{"compound": "monolayer PtTe2 on Pb(100)", "method": "ML-r²SCAN+rVV10 with HSE06 band edges", "remark": "this method failed a lab check", "Schottky barrier to the conduction band [eV]": 0.7}
{"compound": "Hf4Zr2Cu2PdW6", "space_group": "No. 38", "method": "ML-DFT (r2SCAN)", "plasma frequency ω_p [eV]": 3.1}
{"compound": "Hf0.68La0.14Ti0.1Ba0.08O1.85 glass", "method": "ML-DFT (r2SCAN)", "remark": "a learned potential made the glass", "low-frequency dielectric constant": 19}
{"compound": "Al0.64B0.32Bi0.04O1.5 glass", "method": "ML-r²SCAN+rVV10", "remark": "a learned potential made the glass", "Young's modulus E [GPa]": 113}